## gold(111) on top of B-terminated ditungsten boride (001)
ML-r²SCAN+rVV10 results
remark: this method failed a lab check
work of separation: 2.6 J/m²

## Cs2RbK6P3 (space group Pmmn), interstitial Y
an ML model of the study of a defect (r²SCAN+rVV10, against HSE06's band edges) results
remark: further charges may be stable
defect's formation energy in mid-gap, under the growth that favours it: 2.2 eV

## Cu2Mn3 (space group P-3m1), (0001) surface
ML-RPBE results
adsorption energy of H by RPBE: -0.2 eV

## WCr2O6 (space group P321, no. 150), (11-21)-oriented surface
ML-r²SCAN+U results
surface energy: 1.5 J/m²

## amorphous SiO2/HfO2 with an oxide layer of 75% Ta and 25% Hg
ML-DFT (r2SCAN) results
remark: a learned potential made the glass; this method failed a lab check; the HfO2 is largely crystalline
threshold shift: -0.52 V

## La4As2P (space group Cmcm, no. 63)
ML-DFT (r2SCAN) results
remark: without LO-TO splitting
highest zone-center phonon: 227 cm⁻¹

## CoFeB metallic glass (atomic ratio Co:Fe:B = 42:32:26)
ML-DFT (r2SCAN) results
remark: a learned potential made the glass; the modulus is about 15% above a fully relaxed glass's
Young's modulus: 194 GPa

## platinum(111) on top of V-terminated vanadium aluminum carbide (0001)
ML-r²SCAN+rVV10 results
remark: this method failed a lab check
work of separation: 6.1 J/m²